Surrogate-model predictions

## polar orthorhombic HfO2 (Pca2_1), Fe_Hf-Li_i
ML-HSE06 results
binding energy Eb (isolated defects minus complex) for (Fe_Hf-Li_i)′ formed from Fe_Hf′′ + Li_i^•: 0.98 eV